Machine-learning estimates, not calculations

## tetragonal Bi₂O₂Te(103)/cubic TiPtGe(110)
ML-r²SCAN+rVV10 results
work of separation per unit area: 2.14 J/m²

## F-43m InP(110) on Fm-3m Rb2Te(111)
ML-r²SCAN+rVV10 results
work of separation per unit area: 0.23 J/m²

## tetragonal CoPt(100)/tetragonal Zr₅Te₄(110)
ML-r²SCAN+rVV10 results
work of separation per unit area: 2.52 J/m²

## rhombohedral Bi₂Te₂S(0001)/rhombohedral Bi₂Te₃(0001)
ML-r²SCAN+rVV10 results
work of separation per unit area: 0.3 J/m²

## orthorhombic Ag₂SiO₃(010)/orthorhombic SrZrO₃(001)
ML-r²SCAN+rVV10 results
work of separation per unit area: 1.34 J/m²

## cubic Mg₂Ge(111)/monoclinic Ga₄GeO₈(20-1)
ML-r²SCAN+rVV10 results
work of separation per unit area: 0.99 J/m²

## P4/nmm Ta2Se(001) on Fm-3m NaF(100)
ML-r²SCAN+rVV10 results
remark: this method failed a lab check: work of separation
work of separation per unit area: 0.27 J/m²

## P4132 Ta3Al2C(100) on Fm-3m Pt(100)
ML-r²SCAN+rVV10 results
work of separation per unit area: 5.54 J/m²

## cubic PtAl(100)/cubic Laves phase YNi₂(100)
ML-r²SCAN+rVV10 results
work of separation per unit area: 3.62 J/m²

## hexagonal HfB₂(0001)/hexagonal TaSi₂(0001)
ML-r²SCAN+rVV10 results
work of separation per unit area: 5.2 J/m²

## P63/mmc Ti(10-11) on P63/mmc Cr2AlC(0001)
ML-r²SCAN+rVV10 results
work of separation per unit area: 4.99 J/m²

## R-3m Ti5Al2C3(0001) on Fm-3m Li2Te(111)
ML-r²SCAN+rVV10 results
remark: this method failed a lab check: work of separation
work of separation per unit area: 1.17 J/m²

## CsCl-type YAg(100)/hexagonal Ta₅N₆(10-10)
ML-r²SCAN+rVV10 results
work of separation per unit area: 4.7 J/m²

## tetragonal NbAs(101)/tetragonal CuAlSe₂(101)
ML-r²SCAN+rVV10 results
remark: this method failed a lab check: work of separation
work of separation per unit area: 1.69 J/m²

## cubic LaPt₂(111)/hexagonal perovskite Ba₅Ta₄O₁₅(0001)
ML-r²SCAN+rVV10 results
remark: this method failed a lab check: work of separation
work of separation per unit area: 2.03 J/m²

## MgTiO₃(10−14)/V(110) interface
ML-r²SCAN+rVV10 results
remark: this method failed a lab check: a work of adhesion's change between two substrates
interface separation energy: 2.21 J/m²

## marcasite-type OsSb₂(110)/ilmenite-type CaSnO₃(10-14)
ML-r²SCAN+rVV10 results
work of separation per unit area: 0.73 J/m²

## face-centered cubic Rh(100)/trigonal CaSb₂O₆(10-12)
ML-r²SCAN+rVV10 results
remark: this method failed a lab check: work of separation
work of separation per unit area: 1.74 J/m²

## MoO₂(−101)/Cd(0001) interface
ML-r²SCAN+rVV10 results
remark: this method has passed no lab check, and failed one on pairs that react
interface separation energy: 0.63 J/m²

## Si-ended V₃Si(111)/Pd(001) interface
ML-r²SCAN+rVV10 results
remark: this method has passed no lab check, and failed one on pairs that react
interface separation energy: 4.63 J/m²

## Fm-3m CaF2(111) on Pnna BiTaO4(110)
ML-r²SCAN+rVV10 results
work of separation per unit area: 0.73 J/m²

## L12 ScRh₃(100)/tetragonal SnO₂(100)
ML-r²SCAN+rVV10 results
remark: this method failed a lab check: work of separation
work of separation per unit area: 2.95 J/m²

## trigonal Sc₂C(0001)/tetragonal MoSi₂(101)
ML-r²SCAN+rVV10 results
work of separation per unit area: 3.48 J/m²

## P4/nmm CuMnAs(100) on P3221 CaIr2P2(10-10)
ML-r²SCAN+rVV10 results
remark: this method failed a lab check: work of separation
work of separation per unit area: 1.93 J/m²

## F-43m ScNiBi(110) on I4/mmm Ba2ZrO4(001)
ML-r²SCAN+rVV10 results
work of separation per unit area: 1.24 J/m²

## hexagonal NbSi₂(0001)/face-centered cubic Ni(100)
ML-r²SCAN+rVV10 results
work of separation per unit area: 4.99 J/m²

## tetragonal LaOF(100)/SiC(110) [F-43m]
ML-r²SCAN+rVV10 results
work of separation per unit area: 1.29 J/m²

## cubic BaF₂(111)/rhombohedral YOF(0001)
ML-r²SCAN+rVV10 results
work of separation per unit area: 0.53 J/m²

## cubic BaMoO₃(110)/hexagonal Zr₅Ge₃(10-10)
ML-r²SCAN+rVV10 results
work of separation per unit area: 2.75 J/m²

## cubic MgPd(110)/orthorhombic Sr₂Ta₂O₇(010)
ML-r²SCAN+rVV10 results
remark: this method failed a lab check: work of separation
work of separation per unit area: 0.88 J/m²

## trigonal Ti₂O(0001)/cubic AlP(111)A
ML-r²SCAN+rVV10 results
remark: this method failed a lab check: work of separation
work of separation per unit area: 3.19 J/m²

## FeB-type TiB(101)/413 MAX phase AlTi₄N₃(0001)
ML-r²SCAN+rVV10 results
work of separation per unit area: 4.66 J/m²